Q: What does ML-r²SCAN give for K3Dy3W2O12 (Pna21) (at 300 K)?
A: The Wigner coherence term as a percentage of total κ_L is 23.2.

Q: What does ML-r²SCAN+rVV10 give for a film of MgCu2-type ScNi2(100) on hexagonal PdTe(10-10)?
A: The contact potential difference Φ(ScNi2) − Φ(PdTe) is -1.02 eV.

Task: estimate the ML-r²SCAN result for La4Mn15Al6Ge5 (I-42m).
Answer: 11 component of the elastic stiffness tensor in Voigt notation 144 GPa

Q: What does ML-r²SCAN+rVV10 with HSE06 band edges give for Ti_Ca in CaCdAlSiAs (P3m1) (in the growth that favours it most) (remark: further charges may be stable)?
A: The defect formation energy of the +1 charge state for E_F at the valence band edge is 1.32 eV.

Q: What does ML-r²SCAN+rVV10 shifted to the HSE06 gap give for RbKCl6 (P2/m)?
A: The direct optical absorption onset E_onset at 10 μm⁻¹ is 3.86 eV.

Task: estimate the ML-r²SCAN result for Na2O2 (P63/mmc).
Answer: electron eff. mass (ab plane) 0.85 m_e

Q: What does ML-r²SCAN+rVV10 give for BaSrGaSiN (P21/m) (at 300 K)?
A: The percent of heat-carrying phonon scattering due to four-phonon processes is 5.56.

Task: estimate the ML-r²SCAN result for V3Cr2CoNi6Rh6 (Immm).
Answer: density of electronic states at ε_F 0.85 per eV per atom

Q: What does ML-r²SCAN give for ZrAgLa (Immm)?
A: The E-modulus is 60 GPa.

Q: What does ML-r²SCAN+rVV10 give for Ca6Sb2N3O19 (P-1)?
A: The cell volume per atom is 12.4 Å3/atom.

Q: What does ML-r²SCAN give for La2Hg4GaAs3 (P-4m2)?
A: The ρλ along the most favorable axis is 26.9 ×10⁻¹⁶ Ω m².

Q: What does ML-r²SCAN give for Pd2AgAl (I-4m2)?
A: The spectral reflectance R(λ) at 650 nm is 64.0 %.

Task: estimate the ML-r²SCAN result for Ca3GaZn2 (P4/mmm).
Answer: unscreened Drude plasma frequency ħω_p 5.85 eV

Task: estimate the ML-r²SCAN result for ZrGa2Sn4Pd6Au3 (Cm).
Answer: spectral reflectance R(λ) at 650 nm 61.6 %

Task: estimate the ML-r²SCAN result for CoGaPt (F-43m).
Answer: D_calc 12.4 g/cc

Q: What does ML-r²SCAN give for Zn2La5 (P4/mbm)?
A: The density of states at the Fermi energy including spin-orbit interaction is 1.08 per eV per atom.

Q: What does ML-r²SCAN give for Ca5Ni2In (I4/mcm)?
A: The 12 component of the elastic stiffness tensor in Voigt notation is 24 GPa.

Q: What does ML-r²SCAN give for NaLu3N4 (R-3m)?
A: The DOS(E_F) is 0.366 per eV per atom.

Q: What does ML-r²SCAN give for Hf6SnPbO16 (P-1)?
A: The vibrational Helmholtz free energy at 100 K is 64.1 meV per atom.

Q: What does ML-HSE06 give for CsRbGdLuO4 (Cc)?
A: The R (below E_g) is 0.089.

Q: What does ML-r²SCAN+rVV10 give for CsRb2TlCl6 (R-3)?
A: The estimated minimum vertical gap between the valence and conduction bands is 3.21 eV.

Task: estimate the ML-r²SCAN result for BiAlCuO6 (P-31c).
Answer: density of states at the Fermi energy including spin-orbit interaction 0.346 per eV per atom

Q: What does ML-r²SCAN+rVV10 give for CuZn(110) on top of TiO2-terminated BaTiO3(001) (remark: this method failed a lab check)?
A: The work of adhesion W_ad (at most 2γ_metal) is 1.05 J/m2.

Q: What does ML-r²SCAN give for Cr2MnIn (Immm)?
A: The interband ε_2 at 1 eV is 22.3.

Task: estimate the ML-r²SCAN result for Y2HfS5 (C2/c).
Answer: Debye sound velocity v_D 3.02 km/s

Q: What does ML-r²SCAN give for Zr2BiAs (P63/mmc)?
A: The width of the hyperbolic region is 0.000 eV.

Q: What does ML-r²SCAN give for Ba4Bi3F17 (P1)?
A: The hole effective mass along c is 10.8 m_e.

Task: estimate the ML-r²SCAN with HSE06 band edges result for GaAs(100) contacted by Cr3Ga (remark: this method failed a lab check).
Answer: p-type Schottky barrier 0.59 eV

Task: estimate the ML-r²SCAN+U result for Sr2YFe2NiO7 (Ima2).
Answer: 12 component of the elastic stiffness tensor in Voigt notation 91 GPa

Task: estimate the ML-r²SCAN result for Ca2PdAu3 (Pmm2) (remark: probably metallic, and in good metals electrons carry most of the heat).
Answer: amorphous limit of the lattice thermal conductivity 0.401 W/(m K)

Q: What does ML-r²SCAN give for YTi3Ni3Pt5 (P-1)?
A: The √⟨v_F²⟩ is 2.63 ×10⁵ m/s.

Task: estimate the ML-r²SCAN+rVV10 and r²SCAN result for RbCu2ICl2 (P21/m).
Answer: Fröhlich α (electrons) 2.12